Machine-learning estimates, not calculations

1. I4/mmm In(101)/Pnma SnS(100) stack: ML-estimated r2SCAN+rVV10 (remark: this method failed a lab check: work of separation) interfacial work of separation 0.5 J/m2
2. P63/mmc Mg(10-10)/Fm-3m Li2Se(111) stack: ML-estimated r2SCAN+rVV10 (remark: this method failed a lab check: work of separation) interfacial work of separation 0.4 J/m2
3. Fm-3m PtIn2(111)/R-3m KNdTe2(0001) stack: ML-estimated r2SCAN+rVV10 (remark: this method failed a lab check: work of separation) interfacial work of separation 0.4 J/m2
4. Pm-3m LaPd3(111)/P63/mmc MoTe2(0001) stack: ML-estimated r2SCAN+rVV10 (remark: this method failed a lab check: work of separation) interfacial work of separation 1.3 J/m2
5. R3m NiS(10-11)/P4/mmm NbRu(101) stack: ML-estimated r2SCAN+rVV10 interfacial work of separation 3.5 J/m2
6. Pnma BaCu2S2(001)/I-42d AgGaTe2(110) stack: ML-estimated r2SCAN+rVV10 interfacial work of separation 0.8 J/m2
7. P-6m2 MoC(11-20)/P4/nbm BaAl2Te4(100) stack: ML-estimated r2SCAN+rVV10 (remark: this method failed a lab check: work of separation) interfacial work of separation 1.2 J/m2
8. P6/mmm VB2(10-12)/Fd-3m Ti2C(110) stack: ML-estimated r2SCAN+rVV10 interfacial work of separation 4.2 J/m2
9. I4/mcm Cr5B3(101)/Pnma ZrGe(110) stack: ML-estimated r2SCAN+rVV10 interfacial work of separation 3.7 J/m2
10. Pm-3m TiRu(111) on P-3m1 Sc2C(0001): ML-estimated r2SCAN+rVV10 interfacial work of separation 3.5 J/m2
11. Pnma Cr3C(010)/Pnma Ni3B(010) stack: ML-estimated r2SCAN+rVV10 interfacial work of separation 7.2 J/m2
12. GaN(10−10) (wurtzite type)/In(101) interface: ML-estimated r2SCAN+rVV10 (remark: this method failed its lab check) interfacial work of separation 1.3 J/m2
13. Aem2 Ta3S2(010)/R-3 CaPdF6(01-12) stack: ML-estimated r2SCAN+rVV10 (remark: this method failed a lab check: work of separation) interfacial work of separation 0.5 J/m2
14. VB(111) (CrB type)/Sr(001) interface: ML-estimated r2SCAN+rVV10 (remark: this method has passed no lab check, and failed one on pairs that react) interfacial work of separation 2 J/m2
15. F-43m AlAs(110)/Pnma LaCrO3(001) stack: ML-estimated r2SCAN+rVV10 interfacial work of separation 2.2 J/m2
16. P6/mmm ThIr5(10-10)/P-3m1 ZrSe2(0001) stack: ML-estimated r2SCAN+rVV10 (remark: this method failed a lab check: work of separation) interfacial work of separation 1.9 J/m2
17. MoC(10−10) (tungsten carbide type)/Pt3Sn(111) interface: ML-estimated r2SCAN+rVV10 (remark: this method has passed no lab check, and failed one on pairs that react) interfacial work of separation 3.2 J/m2
18. Pm-3m Cu3Au(111)/Pm-3m Fe4N(110) stack: ML-estimated r2SCAN+rVV10 interfacial work of separation 2.9 J/m2
19. I4/mmm Sr4As2O(101)/I-42d SiO2(101) stack: ML-estimated r2SCAN+rVV10 interfacial work of separation 2.6 J/m2
20. P63mc Ru7B3(10-10)/P-3m1 Ta2C(10-10) stack: ML-estimated r2SCAN+rVV10 interfacial work of separation 6 J/m2
21. Fm-3m Ir(111) on Im-3m W(110): ML-estimated r2SCAN+rVV10 interfacial work of separation 6.1 J/m2
22. Pm-3n Mo3Ga(111)/Cccm SrGa2Te4(010) stack: ML-estimated r2SCAN+rVV10 (remark: this method failed a lab check: work of separation) interfacial work of separation 1.5 J/m2
23. Fm-3m Ca(110)/P-6m2 TaN(10-11) stack: ML-estimated r2SCAN+rVV10 interfacial work of separation 2 J/m2
24. Pnma GdAlO3(001)/Ia-3 Y2O3(110) stack: ML-estimated r2SCAN+rVV10 interfacial work of separation 2 J/m2